a tetragonal SrCu2O2(001) slab (space group I41/amd) (from the bulk band edges) was studied in ML-HSE06, where its VBM depth below vacuum equals 4.4 eV. a monoclinic Rb3HSe2O8(100) slab (space group C2/c) (from the bulk band edges) was studied in ML-HSE06, where its VBM depth below vacuum equals 7.1 eV. Within ML-HSE06, a triclinic C20H16N2O2(011) slab (space group P-1) (from the bulk band edges) is found to have a VBM depth below vacuum of 5.8 eV. Within ML-HSE06, a cubic GaMo4Te4Se4(100) slab (space group F-43m) (from the bulk band edges) is found to have a VBM depth below vacuum of 5.4 eV. a tetragonal La2CuO4(001) slab (space group I4/mmm) (from the bulk band edges) was studied in ML-r2SCAN, where its VBM depth below vacuum equals 5.6 eV. a rhombohedral Zn2ScCr3S8(0001) slab (space group R-3m) (from the bulk band edges) was studied in ML-HSE06, where its VBM depth below vacuum equals 5.9 eV. Within ML-HSE06, a tetragonal Cs2WOCl5(100) slab (space group I4mm) (from the bulk band edges) is found to have a VBM depth below vacuum of 6.4 eV. Within ML-r2SCAN, the (01-12) surface of LaAgMgP2 (space group P3m1) (from the bulk band edges) is found to have a VBM depth below vacuum of 4.1 eV. Within ML-r2SCAN+U+rVV10, the (111) surface of TiGe2F8 (space group C2/c) (from the bulk band edges) is found to have a VBM depth below vacuum of 8.0 eV. a rhombohedral ordered Sc0.2In0.8N(12-32) slab (space group R3m) (from the bulk band edges) was studied in ML-r2SCAN, where its VBM depth below vacuum equals 4.9 eV. a monoclinic FeRuO4(001) slab (space group P21/c) (from the bulk band edges) was studied in ML-r2SCAN, where its VBM depth below vacuum equals 6.2 eV. Within ML-HSE06, an orthorhombic Cd3Te2S(100) slab (space group Imm2) (from the bulk band edges) is found to have a VBM depth below vacuum of 5.9 eV. a monoclinic Zn2Ag(AsO4)2(001) slab (space group C2/m) (from the bulk band edges) was studied in ML-r2SCAN, where its VBM depth below vacuum equals 7.3 eV. The (001) surface of La2Ga8O15 (space group P-1) (from the bulk band edges) was studied in ML-HSE06, where its VBM depth below vacuum equals 7.6 eV. a monoclinic BGa2Sb3(22-1) slab (space group Cc) (from the bulk band edges) was studied in ML-r2SCAN+rVV10, where its VBM depth below vacuum equals 4.5 eV. Within ML-HSE06, a monoclinic RbSbSe2(010) slab (space group P21/c) (from the bulk band edges) is found to have a VBM depth below vacuum of 4.8 eV.